| formula | space group | method | hole mass [m_e] |
|---|---|---|---|
| Ca4SeS3 | Cm | ML-DFT-r2SCAN | 1.5 |